Estimates, from a fitted model

# ML-estimated Poisson's ratio σ
Sc0.946Fe3.8553Mn0.0787Al8 is 0.22
Ni0.2Ag0.8 is 0.36
Ga4LaSi8 is 0.26
P63/mmc Zr3GeC2 is 0.22
AlSi is 0.25
F2 is 0.27
Zr2.37Cu2Sn0.63 is 0.32
Al2C3Ca3O12 is 0.26
Dy0.97Tb0.03 is 0.25
Ga10HoPd2 is 0.31
Ge0.63Sn0.37C2N3 is 0.25
CaTe2 is 0.26
C6Cr2N9 is 0.30
Na0.9K0.1Cl is 0.26
Mo5P3 is 0.29
Al5B4Co is 0.22